These calculated values have been blurred a little, so none is exact.

Checked the approximate r2SCAN+rVV10 with HSE06 band edges conduction-band offset (MgPSe₃ minus InSe) for MgPSe3 on InSe and got about 0.46 eV.
For the Be–vacancy pair in cubic diamond (C), the transition level ε(0/1−) measured from the VBM at the approximate HSE06 hybrid DFT level of theory is about 2.09 eV.
Approximate r2SCAN meta-GGA energy to transfer the dopant from the Si₀.₂₅Ge₀.₇₅ interior to the interface for interstitial bromine at the interface of germanium grown on (001)-oriented Si₀.₂₅Ge₀.₇₅ (1.59·10¹⁴ at./cm²) (remark: the alloy is an ordered stand-in): -0.1 eV.
Result for a substitutional S impurity at the C site next to an interstitial N atom in 4H-SiC, approximate HSE06 hybrid DFT level, metastable transition level ε(0/1−) measured down from the CBM: 0.09 eV.
Note that the approximate r2SCAN meta-GGA transition level ε(1−/2−) measured from the VBM for a substitutional Be impurity at the B site next to a substitutional Mg impurity at the B site in c-BN is 1.73 eV.
For the valence-band offset (Mg₀.₃₁₂₅Cd₀.₀₆₂₅Zn₀.₆₂₅O minus ZnO) of the Mg₀.₃₁₂₅Cd₀.₀₆₂₅Zn₀.₆₂₅O/ZnO interface, (0001) orientation, at the in-plane lattice constant of ZnO (remark: this method failed a lab check: barrier for holes), approximate HSE06+SOC yields -0.24 eV.
The approximate HSE06+SOC (Ansatz) data give the electron barrier height shift for boron substituted for germanium on the film side of the interface between amorphous Ti₀.₃₃(Si,Ge)0.67 and the Si₀.₅Ge₀.₅ substrate (sample 2, site 1, surrounded by 1 Ti and 4 Ge) as about 0.01 eV.
In the case of a substitutional Mo impurity at the In site next to an interstitial F atom in bixbyite In₂O₃ (Ia-3), the transition level ε(1+/0) measured from the VBM from approximate PBE0 is about 2.83 eV.
Checked the approximate r2SCAN meta-GGA minimum computed energy of the pair at 3.83 Å relative to the pair at its shortest separation (total charge +2) for a substitutional B impurity at the Be site next to a substitutional F impurity at the O site in wurtzite BeO (P6₃mc) (remark: B_Be–F_O can rearrange into a lower defect) and got about -0.5 eV.
The predicted energy to transfer the dopant from the Al₀.₂₅Ga₀.₇₅As interior to the interface for substitutional N on the As site at the Al₀.₂₅Ga₀.₇₅As/GaAs(001) interface (0.78·10¹⁴ at./cm²), using approximate r2SCAN meta-GGA, is about 0.0 eV.
We consider substitutional B on the Ga site at the InAs/GaSb(001) interface (0.66·10¹⁴ at./cm²), for which the approximate r2SCAN meta-GGA band offset shift (InAs − GaSb) is about 0.00 eV.
Note on vacancy-mediated Ga diffusion on the Zn sublattice in ZnTe (F-43m, zinc-blende, q = -1): energy of the highest saddle point for an impurity jump with approximate r2SCAN meta-GGA is about 1.8 eV.
Within the approximate r2SCAN meta-GGA approximation, the transition level ε(4+/3+) measured from the VBM for a substitutional C impurity at the Al site next to a substitutional C impurity at the Al site in alpha-Al₂O₃ takes the value about -0.4 eV.
Approximate HSE06 hybrid DFT | diffusion of interstitial K in Al₂O₃ (C2/m, θ-phase, q = +1) | migration energy (Em) parallel to [0 1 0] | about 1.30 eV
Based on approximate r2SCAN meta-GGA, the W_sep (unrelaxed) for NbSn on HfSiO₄ (remark: a learned potential made the glass) is estimated at 0.29 J m-2.
Going by approximate HSE06 hybrid DFT, the metastable transition level ε(2+/1+) measured down from the CBM for Be on In's site next to N on P's site in zinc-blende InP (F-43m) should be about 1.29 eV.
